Machine-learning estimates, not calculations

[estimated r2SCAN+rVV10] P63/mmc Ta2AlC(0001) on P63/mmc Mg(10-11): work of separation = 3.11 J/m²
[estimated r2SCAN+rVV10] film of orthorhombic platinum silicide (011) on orthorhombic Cs2P3 (111) (remark: this method failed a lab check: work of separation): work of separation = 0.8 J/m²
[estimated r2SCAN+rVV10] film of tetragonal barium titanate (110) on tetragonal lead titanate (100): work of separation = 1.58 J/m²
[estimated r2SCAN+rVV10] film of cubic MgPd (100) on β-W (100): work of separation = 4.29 J/m²
[estimated r2SCAN+rVV10] C2/m Nb6C5(021) on P63/mmc RhTe(10-10): work of separation = 1.75 J/m²
[estimated r2SCAN+rVV10] film of hcp thallium (10-10) on bcc molybdenum (100): work of separation = 2.55 J/m²
[estimated r2SCAN+rVV10] boron oxide (01−11)/palladium (111) interface (remark: this method failed a lab check: a work of adhesion's change between two substrates): work of separation = 0.48 J/m²
[estimated r2SCAN+rVV10] film of cubic ScAuSn (100) on cubic SnF3 (100): work of separation = 0.98 J/m²
[estimated r2SCAN+rVV10] diamond-type carbon (001)/lead (001) interface (remark: this method failed its lab check): work of separation = 1.25 J/m²
[estimated r2SCAN+rVV10] Fm-3m Ca(111) on P4/mbm YB4(100): work of separation = 2.34 J/m²
[estimated r2SCAN+rVV10] I4/mcm W5Si3(110) on Cmcm FeAl6(111): work of separation = 3.39 J/m²
[estimated r2SCAN+rVV10] film of orthorhombic molybdenum trioxide (100) on orthorhombic calcium hydride (001): work of separation = 0.77 J/m²
[estimated r2SCAN+rVV10] I4/mcm Nb5Si3(100) on Fm-3m Ag(111): work of separation = 2.6 J/m²
[estimated r2SCAN+rVV10] film of ferroelectric orthorhombic hafnium oxide (210) on orthorhombic strontium zinc oxide (100): work of separation = 1.41 J/m²
[estimated r2SCAN+rVV10] film of trigonal Co2AlSi2 (11-20) on hexagonal titanium monoselenide (10-10): work of separation = 1.67 J/m²
[estimated r2SCAN+rVV10] film of cubic iridium triphosphide (100) on orthorhombic strontium hafnate (010): work of separation = 1.13 J/m²